Estimates, from a fitted model

Columns: ML-estimated band gap [eV]; ML-estimated highest phonon frequency [cm⁻¹]; ML-estimated Debye temperature [kelvins]
InTe2Au is 0.51 160 155
YKSe2 is 3.27 200 256
AgFeS2O8 is 2.16 1200 377
Cu1.96Mn0.04O is 2.30 610 185
Sn0.14Ca0.86Se is 2.57 210 288
Mn2BHO4 is 3.86 2400 479
K0.6Na0.4F is 10.51 260 380
Ca3Si0.3Ge0.7O is 0.82 400 439
Ga4SnSb2Te0.4Se0.6 is 0.61 250 256
LiBaSbTe3 is 0.85 270 168
FeTe0.96S0.04 is 0.54 270 193
Ag3Te0.8S1.2 is 0.76 290 149
Ag4Cs9Sb3Se14 is 1.67 240 129
Co0.28Ni0.72Se2 is 0.34 270 297
K1.84Rb0.16SiH6 is 3.62 1900 332
Sr2ZnO2Co0.12Cu1.88Se2 (I4/mmm) is 2.07 470 256
Ta0.2I0.8 is 1.14 210 108
MoCs2I6 is 1.03 210 98.4
Fe0.6Cu1.32N0.3O0.78 is 1.05 660 317
As3InO9 (#9) is 4.04 1000 360
Y0.97Ho0.03H0.2O1.4 is 5.04 910 469
Fe2Gd2Te5 is 0.35 210 179
EuSnCl0.35F6.65 is 4.22 640 255
PbSnSe3 is 0.66 200 167